A fitted model's guesses for real and hypothetical materials (not simulated directly)

With ML-r2SCAN shifted to the HSE06 gap, we obtain for K3Y3ScTa3S21 (P21/c) a birefringence at 589 nm of 0.19.

With ML-r2SCAN shifted to the HSE06 gap+SOC, we obtain for barium bismuth titanate (BaBi₄Ti₄O₁₅) (Cmc2₁) a birefringence at 589 nm of 0.06.

With ML-r2SCAN shifted to the HSE06 gap, we obtain for Al₂MoW₃N₁₀ (P1̄) a birefringence at 589 nm of 0.5.

With ML-r2SCAN shifted to the HSE06 gap, we obtain for GdYAg2Se4 (Cmm2) a birefringence at 589 nm of 0.12.

Calculations on In₄W₄Br₃O₁₆F (R3m) with ML-r2SCAN shifted to the HSE06 gap yield a birefringence at 589 nm of 0.05.

With ML-r2SCAN+rVV10 shifted to the HSE06 gap, we obtain for CsAl₂SbTe₂ (P4̄m2) a birefringence at 589 nm of 0.20.

Calculations on silver orthogermanate (Ag₄GeO₄) (P1̄) with ML-r2SCAN shifted to the HSE06 gap yield a birefringence at 589 nm of 0.17.

With ML-r2SCAN+rVV10 shifted to the HSE06 gap, we obtain for MgHgTeSe (R3m) a birefringence at 589 nm of 0.22.

With ML-r2SCAN shifted to the HSE06 gap, we obtain for Li₂PbMgO₄ (I4̄m2) a birefringence at 589 nm of 0.05.

With ML-r2SCAN+rVV10 shifted to the HSE06 gap, we obtain for Fr₅IF₄ (P6̄2m) a birefringence at 589 nm of 0.014.

Calculations on calcium thiosilicate (Ca₂SiS₄) (P2₁/c) with ML-r2SCAN+rVV10 shifted to the HSE06 gap yield a birefringence at 589 nm of 0.04.

With ML-r2SCAN shifted to the HSE06 gap, we obtain for Sc₃TlIn₃Ag₆Sb₃Se₁₆ (P2/m) a birefringence at 589 nm of 0.5.